compound & theory & remark & electron barrier height [eV] \\
\hline
P63/mmc Tm(0001) on R-3 La4Ti3O12(0001) & ML-r2SCAN+rVV10 with HSE06 band edges & this method failed a lab check; 4f levels left out & 0.40 \\
InSb (110) contacted by CeTe2 (0001) [P-3m1] & ML-r2SCAN+rVV10 with HSE06 band edges & this method failed a lab check & 0.11 \\
P42/mnm MoO2(101) on F-43m CdSe(110) & ML-r2SCAN+rVV10 with HSE06 band edges & this method failed a lab check & -0.16 \\
Sr2TiO4 (110) contacted by TaSi2 (10-10) & ML-r2SCAN+rVV10 with HSE06 band edges & this method failed a lab check & 0.07 \\
NaBr (100) contacted by Cr2AlC (0001) & ML-r2SCAN+rVV10 with HSE06 band edges & this method failed a lab check & 0.83 \\
zinc-blende BN (100) contacted by CoB (110) & ML-r2SCAN+rVV10 with HSE06 band edges & this method failed a lab check & 3.72 \\
tetragonal Er2O2Se (103) contacted by hexagonal YSi2 (10-10) & ML-r2SCAN+rVV10 with HSE06 band edges & this method failed a lab check; 4f levels left out & 1.10 \\
Mg3Sb2 (0001) contacted by NbAs2 (20-1) & ML-r2SCAN+rVV10 with HSE06 band edges & this method failed a lab check & 0.45 \\
CdBr2 (0001) [4H polytype] contacted by TaAs2 (20-1) & ML-r2SCAN+rVV10 with HSE06 band edges & this method failed a lab check & 1.04 \\
t-ZrO2 (100) contacted by Cu (100) & ML-r2SCAN+rVV10 with HSE06 band edges & this method failed a lab check & 1.86 \\
InAs (110) contacted by IrO2 (110) & ML-r2SCAN+rVV10 with HSE06 band edges & this method failed a lab check & -0.23 \\
SnF3 (100) contacted by Mo3Ge (111) & ML-r2SCAN+rVV10 with HSE06 band edges & this method failed a lab check & 1.15 \\
In2Si2O7 (110) contacted by Pb (110) & ML-r2SCAN+rVV10 with HSE06 band edges & this method failed a lab check & 0.81 \\
As2SO6 (001) contacted by Mg (10-11) & ML-r2SCAN+rVV10 with HSE06 band edges & this method failed a lab check & 2.07 \\
Cs2S3 (110) contacted by YPt2 (110) & ML-r2SCAN+rVV10 with HSE06 band edges & this method failed a lab check & 1.28 \\
NiCl2 (0001) contacted by Ti3Al (10-10) & ML-r2SCAN+rVV10 with HSE06 band edges & this method failed a lab check & 1.20 \\